Surrogate-model predictions

- monoclinic HfO2, nearest-neighbour configuration of one As atom in place of a host Hf atom and the Sr-on-Hf substitution: ML-HSE06 energy released by the reaction As_Hf(+1) + Sr_Hf(+1) → As_Hf–Sr_Hf(+2) 0.71 eV